Surrogate-model predictions for materials that may not exist (not first-principles results)

At the ML-r²SCAN level, glassy Ga0.77Si0.12Ta0.11O1.67 (remark: a learned potential made the glass) shows a ΔE_form of -2.46 eV atom⁻¹. At the ML-r²SCAN level, amorphous S74Mg26 oxide (remark: a learned potential made the glass) shows a ΔE_form of -2.28 eV atom⁻¹. According to ML-r²SCAN, glassy Si0.42Al0.21La0.2Y0.17O1.71 (remark: a learned potential made the glass) has a ΔE_form of -3.31 eV atom⁻¹. At the ML-r2SCAN+D3 level, glassy Ge27S42Te31 (remark: a learned potential made the glass) shows a ΔE_form of -0.13 eV atom⁻¹. According to ML-r²SCAN, glassy SiAlScOxNy (Si:Al:Sc = 44:31:25, O:N = 75:25) (remark: a learned potential made the glass) has a ΔE_form of -2.65 eV atom⁻¹. At the ML-r²SCAN level, glassy Si0.55Sc0.45O1.775 (remark: a learned potential made the glass) shows a ΔE_form of -3.23 eV atom⁻¹. At the ML-r²SCAN level, glassy SiYOxNy (Si:Y = 68:32, O:N = 63:37) (remark: a learned potential made the glass) shows a ΔE_form of -2.46 eV atom⁻¹. At the ML-r2SCAN+D3 level, glassy As12Ge5S64Se19 (remark: a learned potential made the glass) shows a ΔE_form of 0.00 eV atom⁻¹. According to ML-r²SCAN, amorphous Sr51Si41Y8 oxide (remark: a learned potential made the glass) has a ΔE_form of -3.23 eV atom⁻¹. According to ML-r²SCAN, glassy Sr0.34Si0.3Al0.19Sc0.17O1.48 (remark: a learned potential made the glass) has a ΔE_form of -3.26 eV atom⁻¹. At the ML-r²SCAN level, glassy SrSiTaTiOxNy (Sr:Si:Ta:Ti = 38:35:20:7, O:N = 79:21) (remark: a learned potential made the glass) shows a ΔE_form of -2.71 eV atom⁻¹. According to ML-r2SCAN+D3, glassy La12Sb20Se68 (remark: a learned potential made the glass) has a ΔE_form of -0.46 eV atom⁻¹. According to ML-r²SCAN, glassy SiAlOxNy (Si:Al = 65:35, O:N = 80:20) (remark: a learned potential made the glass) has a ΔE_form of -2.54 eV atom⁻¹. According to ML-r2SCAN+D3, amorphous As64Te36 (remark: a learned potential made the glass) has a ΔE_form of 0.12 eV atom⁻¹. According to ML-r2SCAN+D3, amorphous Se15Te85 (remark: a learned potential made the glass) has a ΔE_form of 0.11 eV atom⁻¹. According to ML-r²SCAN, glassy SiSrTaOxNy (Si:Sr:Ta = 50:29:21, O:N = 73:27) (remark: a learned potential made the glass) has a ΔE_form of -2.51 eV atom⁻¹.